These calculated values have been blurred a little, so none is exact

polar orthorhombic hafnia in #29, (Zr_Hf–F_O) defect complex; approximate DFT-HSE06; pairing energy for neutral pair from neutral constituents (energy cost of separating the pair): 0.3 eV